Rough figures, taken from calculations and perturbed at random.

For diffusion of Ti-site Ga via Ti vacancies in anatase TiO2 (q = -5) (remark: The guest and the vacancy have formal charges of one sign, so they may repel, and be kept together only by the definition), the approximate r²SCAN upper limit on E_mig for (1 0 -1) in-plane diffusion is about 2.2 eV.
Within approximate PBE0, the metastable charge-state transition level (6+/5+) referenced to the VBM for C on O's site in rutile SnO2 (P42/mnm) (remark: C_O(+6) may not be converged; the host may rearrange around C_O(+6)) comes to about 1.19 eV.
For a Hf substitutional on Al in θ-Al2O3 (C2/m, no. 12), the charge-state transition level (+/0) referenced to the VBM expected from approximate HSE is about 5.68 eV.
Turning to a Σ27(115) grain boundary in Cu with S for its tight atom, in a 2-fold cell, the approximate r²SCAN (Ansatz, on a learned potential's structure, mesh ang: 32) mean segregation energy ΔE_seg per point defect amounts to about -0.11 eV.
Note on the In-on-Si substitution with 3 Ti and 2 Si neighbours in the film of the a-Ti0.50Si0.50-on-Si contact (site 1, sample 19): change in electron barrier height (ΔΦB,n) with approximate r²SCAN (VASP, relaxed) is about 0.20 eV.
If approximate r²SCAN is used for the complex formed by a P substitutional on C and a Mg substitutional on Si in 4H-SiC, the resulting E_bind ((Mg_Si-P_C)^{+} from Mg_Si^{0} + P_C^{+}, positive = bound) is about 0.52 eV.
The entry for a Σ9(114) molybdenum bicrystal with oxygen impurities occupying interstitial voids 1 and 3 of the boundary records the approximate r²SCAN (VASP, on a learned potential's structure, cutoff ev: 450, mesh ang: 32, semicore: True) mean segregation energy ΔE_seg per point defect as about -2.48 eV.
The approximate PBE0 functional places the E_bind ((Zn_Ga-Vac_O)^{-} from Zn_Ga^{-} + Vac_O^{0}, positive = bound) for Zn on Ga's site next to a vacancy of O in InGaZnO4 (P2/m, an ordered alloy) at 0.31 eV.
Within approximate HSE, the E_bind (neutral pair from neutral constituents, positive = bound) for O on N's site next to a vacancy of B in BN (F-43m) comes to about 5.90 eV.
For a film of columbite CaNb2O6(100) on rhombohedral Ba3As2O8(0001), the work of interfacial separation at the approximate r²SCAN+rVV10 level of theory is 1.0 J m⁻².
Checked the approximate HSE E_bind (neutral pair from neutral constituents, positive = bound) for the complex formed by a Sn substitutional on Ga and an O substitutional on N in hexagonal GaN and got about 1.03 eV.
As for diffusion of Ga-site Y via Ga vacancies in wurtzite GaN (q = -3), the peak energy of the highest guest-atom jump with approximate r²SCAN comes out at 0.3 eV.
For the Σ3 twist (110) copper grain boundary with an impurity S atom occupying interstice 1, we find the approximate r²SCAN (Ansatz, relaxing) mean segregation energy ΔE_seg per point defect to be -0.88 eV.
